# Learned estimates of DFT results for possibly hypothetical materials

| Crystal | Functional | Segregation free energy at grain boundaries (ΔF_seg) [eV] |
|---|---|---|
| aluminum containing dissolved cadmium at 850 kelvin | ML-r2SCAN | -0.37 |
| silver containing dissolved yttrium at 600 kelvin | ML-r2SCAN | -0.40 |
| tantalum containing dissolved nickel at 550 kelvin | ML-r2SCAN | -1.31 |
| copper containing dissolved thallium at 750 kelvin | ML-r2SCAN | -0.73 |